# Neural-network predictions (not simulated directly)

At the ML-r2SCAN+rVV10 level, amorphous aluminum tungsten oxide (Al₀.₉₄W₀.₀₆O₁.₅₉) (remark: a learned potential made the glass) shows a Young's modulus of 152 GPa.